{"compound": "SrMnF4", "space_group": "Cmc21", "system": "(010) surface, from the bulk band edges", "method": "ML-r²SCAN+U", "ionization potential (IP) [eV]": 5.99}
{"compound": "MgSm2O4 (111) surface", "space_group": "No. 55", "system": "from the bulk band edges", "method": "ML-HSE06", "remark": "4f levels left out", "ionization potential (IP) [eV]": 5.90}